Output of a DFT surrogate (not first-principles results):

With an ML model of a dielectric-dependent hybrid+SOC, we obtain for the YSc₀.₂₅In₀.₇₅O₃/PbTiO₃ interface grown on Ca₀.₅Pb₀.₅Zr₀.₇₅Ti₀.₂₅O₃(001) (remark: this method failed a lab check) an electron barrier from the first layer into the second of -2.04 eV.
With an ML model of a dielectric-dependent hybrid+SOC, we obtain for AgTa0.75Nb0.25O3/CaZrO3 on SrTiO3(001) (remark: this method failed a lab check) an electron barrier from the first layer into the second of 2.29 eV.
With an ML model of a dielectric-dependent hybrid+SOC, we obtain for LaAl0.25In0.75O3/YLuO3 on Ba0.5Pb0.5SnO3(001) (remark: this method failed a lab check) an electron barrier from the first layer into the second of 1.26 eV.
With an ML model of a dielectric-dependent hybrid+SOC, we obtain for the Ca₀.₅Pb₀.₅Zr₀.₅Hf₀.₅O₃/SrSnO₃ interface grown on SrHfO₃(001) (remark: this method failed a lab check) an electron barrier from the first layer into the second of -1.98 eV.
With an ML model of a dielectric-dependent hybrid+SOC, we obtain for β-Al0.25In0.25Ga1.5O3/β-Al1.25In0.5Ga0.25O3 on β-Al0.5Ga1.5O3(010) (remark: this method failed a lab check) an electron barrier from the first layer into the second of 0.39 eV.
Calculations on the CaSnO₃/Ba₀.₅Pb₀.₅TiO₃ interface grown on Ba₀.₅Ca₀.₅HfO₃(001) with an ML model of a dielectric-dependent hybrid+SOC (remark: this method failed a lab check) yield an electron barrier from the first layer into the second of -0.38 eV.
With an ML model of a dielectric-dependent hybrid+SOC, we obtain for the Ba₀.₅Sr₀.₅HfO₃/PbTiO₃ interface grown on YScO₃(001) (remark: this method failed a lab check) an electron barrier from the first layer into the second of -2.05 eV.
With an ML model of a dielectric-dependent hybrid+SOC, we obtain for the β-Al₁.₂₅Ga₀.₇₅O₃/β-Al₀.₇₅Ga₁.₂₅O₃ interface grown on β-Al₀.₅Ga₁.₅O₃(−201) (remark: this method failed a lab check) an electron barrier from the first layer into the second of -0.47 eV.
With an ML model of a dielectric-dependent hybrid+SOC, we obtain for the β-Al₀.₇₅In₀.₂₅GaO₃/β-Al₀.₂₅In₀.₅Ga₁.₂₅O₃ interface grown on β-Al₁.₂₅Ga₀.₇₅O₃(001) (remark: this method failed a lab check) an electron barrier from the first layer into the second of -0.72 eV.
Calculations on the Ca₀.₅Pb₀.₅Zr₀.₅Sn₀.₅O₃/PbHf₀.₂₅Ge₀.₇₅O₃ interface grown on SrGeO₃(001) with an ML model of a dielectric-dependent hybrid+SOC (remark: this method failed a lab check) yield an electron barrier from the first layer into the second of -1.34 eV.
With an ML model of a dielectric-dependent hybrid+SOC, we obtain for BiScO3/YLuO3 on BiInO3(001) (remark: this method failed a lab check) an electron barrier from the first layer into the second of 2.58 eV.
With an ML model of a dielectric-dependent hybrid+SOC, we obtain for the PbZrO₃/LaAlO₃ interface grown on PbGeO₃(001) (remark: this method failed a lab check) an electron barrier from the first layer into the second of 1.37 eV.